Estimates for ideal, clean interfaces

Formula	Functional	Remark	Result
cubic LaNi$_{2}$(110)/cubic ScB$_{12}$(110) stack	ML-r²SCAN+rVV10	-	ideal work of separation (W$_{sep}$) 4.23 J m-2
Fm-3m TaN(100) on I4/mmm SrO2(001)	ML-r²SCAN+rVV10	this method failed a lab check: work of separation	ideal work of separation (W$_{sep}$) 2.27 J m-2
Sr(111) in contact with Ta-terminated TaN(0001) (ε-TaN type)	ML-r²SCAN+rVV10	this method has passed no lab check, and failed one on pairs that react	separation work 2.7 J m-2
hexagonal NbN(10$\bar{1}$0)/bcc W(110) stack	ML-r²SCAN+rVV10	-	ideal work of separation (W$_{sep}$) 3.73 J m-2
P42/nmc HfO2(001) on Fm-3m LaN(100)	ML-r²SCAN+rVV10	-	ideal work of separation (W$_{sep}$) 1.88 J m-2
P-3m1 La2O3(01-11) on R-3m RbLuS2(0001)	ML-r²SCAN+rVV10	-	ideal work of separation (W$_{sep}$) 0.24 J m-2
bcc Na(110)/cubic BaMoO$_{3}$(111) stack	ML-r²SCAN+rVV10	-	ideal work of separation (W$_{sep}$) 1.02 J m-2
I4/mmm VNi3(001) on R-3m KLaTe2(10-14)	ML-r²SCAN+rVV10	this method failed a lab check: work of separation	ideal work of separation (W$_{sep}$) 1.58 J m-2
rock-salt CdO(100)/orthorhombic Bi$_{2}$GeO$_{5}$(100) stack	ML-r²SCAN+rVV10	-	ideal work of separation (W$_{sep}$) 1.34 J m-2
orthorhombic BaPd(010)/monoclinic In$_{6}$S$_{7}$(001) stack	ML-r²SCAN+rVV10	this method failed a lab check: work of separation	ideal work of separation (W$_{sep}$) 1.13 J m-2
rhombohedral GaF$_{3}$(10$\bar{1}$4)/cubic RbBr(110) stack	ML-r²SCAN+rVV10	-	ideal work of separation (W$_{sep}$) 0.7 J m-2
tetragonal TaO$_{2}$(100)/cubic YSe(100) stack	ML-r²SCAN+rVV10	-	ideal work of separation (W$_{sep}$) 1.17 J m-2